Surrogate-model predictions for possibly hypothetical materials (not simulated directly)

Calculations on Na2TiSi4O11 (I4/m) with ML-HSE06 yield a predicted band gap E_g of 5.30 eV.
With ML-HSE06, we obtain for RuRe₂O₆ (P3̄1m) a predicted band gap E_g of 0.08 eV.